Neural-network predictions for known or invented materials (not simulated directly):

[ML-r2SCAN+rVV10 with HSE06 band edges] monoclinic Zn3Mo2O9(001) grown on orthorhombic PtF4(110), lattice match 3: valence offset (film less substrate) = 0.61 eV
[ML-r2SCAN+rVV10 with HSE06 band edges] tetragonal TmOI(001) grown on cubic In2O3(100) (remark: 4f levels left out): valence offset (film less substrate) = 0.80 eV
[ML-r2SCAN+rVV10 with HSE06 band edges] rhombohedral RbHoSe2(0001) grown on orthorhombic NdRhO3(100) (remark: 4f levels left out): valence offset (film less substrate) = 1.29 eV
[ML-r2SCAN+rVV10 with HSE06 band edges] rhombohedral Al2O3(01-12) grown on perovskite GdGaO3(001), lattice match 2 (remark: 4f levels left out): valence offset (film less substrate) = -0.09 eV
[ML-r2SCAN+rVV10 with HSE06 band edges] cubic RbH(100) grown on rhombohedral AlF3(10-11): valence offset (film less substrate) = 7.04 eV
[ML-r2SCAN+rVV10 with HSE06 band edges] P63mc AlN(10-10) on R-3 MgTiO3(0001): valence offset (film less substrate) = 2.33 eV
[ML-r2SCAN+rVV10 with HSE06 band edges] wurtz-stannite Cu2ZnSiS4(010) grown on cubic Sc2O3(110): valence offset (film less substrate) = 1.93 eV
[ML-r2SCAN+rVV10 with HSE06 band edges] rhombohedral LiRhO2(0001) grown on cubic Si(111), lattice match 3: valence offset (film less substrate) = -1.02 eV
[ML-r2SCAN+rVV10 with HSE06 band edges] fluorite-type HgF2(110) grown on rock-salt LuN(100): valence offset (film less substrate) = -2.35 eV
[ML-r2SCAN+rVV10 with HSE06 band edges] A-type Nd2O3(01-11) grown on tetragonal Sr2ZnN2(110) (remark: 4f levels left out): valence offset (film less substrate) = -1.88 eV
[ML-r2SCAN+rVV10 with HSE06 band edges] cubic PbSe(100) grown on columbite MgNb2O6(010): valence offset (film less substrate) = 3.66 eV
[ML-r2SCAN+rVV10 with HSE06 band edges] cubic Cs2TeCl6(110) grown on rhombohedral GeTe(11-20): valence offset (film less substrate) = -2.52 eV
[ML-r2SCAN+rVV10 with HSE06 band edges] R-3m AgScO2(01-12) on Fm-3m RbH(100): valence offset (film less substrate) = 0.09 eV
[ML-r2SCAN+rVV10 with HSE06 band edges] orthorhombic KNbO3(100) grown on tetragonal BiOF(001): valence offset (film less substrate) = 0.75 eV
[ML-r2SCAN+rVV10 with HSE06 band edges] P4mm PbTiO3(210) on Pca21 ZrO2(100): valence offset (film less substrate) = 1.68 eV
[ML-r2SCAN+rVV10 with HSE06 band edges] tetragonal BiOI(001) grown on tetragonal SrS2(100): valence offset (film less substrate) = -2.14 eV